ML estimates for materials that may not exist (not calculations)

When the VIr/N-terminated diamond (001) interface is calculated with ML-r2SCAN with HSE06 band edges (remark: this method failed a lab check), the ΦBn is 3.33 eV.

When orthorhombic La4IrPt2 in Fmmm is calculated with ML-r2SCAN meta-GGA, the bulk elastic modulus is 59 GPa.

We ran ML-r2SCAN meta-GGA on crystalline RuC/a-ZrO2 (remark: a learned potential made the glass; this method failed a lab check) and found that its effective gate work function φm,eff is 4.27 eV.

When interstitial Cd in CdS in P63mc is calculated with ML-r2SCAN with HSE06 band edges (remark: further charges may be stable), the (0/+) level relative to the valence band maximum is 2.04 eV.

When amorphous Ge18Si13Zr2Se67 is calculated with ML-r2SCAN with HSE06's shift (remark: a learned potential made the glass; this method failed a lab check), the estimated Tauc gap is 1.73 eV.

We ran ML-r2SCANh on trigonal Sr3In3TaSi2O14 in P321 and found that its high-frequency dielectric constant ε∞ is 3.26.

We ran ML-r2SCAN meta-GGA on triclinic Mn7In2SnBi2Te10 in P-1 and found that its bulk elastic modulus is 28.4 GPa.

We ran ML-r2SCAN meta-GGA on VNi2Ga on SiGe(001) and found that its interface energy is 0.37 J/m².

We ran ML-r2SCAN+rVV10 with HSE06 band edges on BaTe (100) on top of Rb2Se3 (110), lattice match 2 and found that its VBM of BaTe relative to Rb2Se3 is 0.23 eV.

When the GaSb/Al0.75In0.25As interface grown on InP(001) is calculated with ML-HSE06 + SOC (remark: this method failed a lab check), the CBM of In0.25Al0.75As relative to GaSb is -0.10 eV.

When ZnBi3Pd3Pt in Pma2 is calculated with ML-r2SCAN meta-GGA, the formation enthalpy is -0.27 eV/atom.

When a (110)-oriented surface of orthorhombic Co2IrO4 in Imma is calculated with ML-r2SCAN meta-GGA, the ionization potential (IP) is 4.68 eV.

When monolayer BiOBr on Td-MoTe2 is calculated with ML-r2SCAN+rVV10 with HSE06 band edges (remark: this method failed a lab check), the ΦBn is -0.11 eV.

When a film of ScPt (110) on Zn2PF (101) (I4_1/amd) is calculated with ML-r2SCAN+rVV10 with HSE06 band edges (remark: this method failed a lab check), the ΦBn is 0.54 eV.

When non-crystalline Se51Si19Ga16Ge14 is calculated with ML-r2SCAN+D3 (remark: a learned potential made the glass), the estimated band gap (tail states excluded) is 1.73 eV.

When In2MnAgN in C2/m is calculated with ML-r2SCAN meta-GGA, the plasma frequency is 3.57 eV.